Predictions of a model fitted to DFT for materials that may not exist

With ML-DFT-r2SCAN, we obtain for the (41$\bar{5}$0) face of Nd$_4$Ge$_3$S$_{12}$ (space group #161) a surface energy of 0.56 J/m2. With ML-DFT-r2SCAN, we obtain for Y$_2$CO$_5$ (space group #15) (calculated at 300 K) an isotopically pure lattice thermal conductivity of 3.3 W/(m K).